Estimates, from a fitted model

# ML-estimated band gap [electron volts]; ML-estimated optical dielectric constant; ML-estimated enthalpy of formation from the elements [eV/atom]; ML-estimated volume per atom [Å³]
Li2MnIn2C4O13 is 3.77 3.00 -1.84 10.6
Ag2CdSiO4 is 2.38 3.78 -1.54 13.7
Cu2ZnSn0.19Ge0.81S4 is 1.99 7.0 -0.58 19.0
CsBiCdTe3 is 0.88 8.6 -0.58 38
NaSbH6 (#225) is 3.13 4.02 0.13 14.5
RbAgLaTe3 is 1.37 7.2 -1.16 35
Al0.08In0.92N is 1.22 6.5 -0.19 15.0
Sr2LiGaO4 is 4.98 3.38 -2.73 13.6
SeC4N4 is 3.99 3.09 0.59 16.0
Ge0.03Pb0.97S is 0.49 17.4 -0.50 26
Bi0.53Sb1.47Te3 (#166) is 0.16 44.5 -0.13 32
RbGdS0.5Te1.5 is 2.46 5.9 -1.70 35
LiSn2N3 (#36) is 2.05 5.5 -0.24 13.3
K3Lu0.95Sc0.05V2O8 (P21/m) is 3.61 3.19 -2.73 16.0
Rb2MnWI6Cl2 is 1.70 4.26 -1.00 37
SrTiGeS5 is 1.50 7.1 -1.32 22
CaSb0.9As0.1 is 0.60 10.5 -1.02 30
Cs0.5K0.5I is 5.72 2.77 -1.74 48
Cs3Re3S3.95O0.05I4 is 1.49 4.72 -0.92 36
Mn0.7Zn0.3SiN2 is 3.71 4.85 -1.02 10.8
InAlS3 is 2.85 5.0 -1.06 23
InZn0.04Mn0.96O3 is 1.66 5.0 -1.97 11.5
ScCuSe2 is 1.29 9.1 -1.27 21
Cu10Zn2Bi4S13 is 1.08 10.7 -0.39 19.5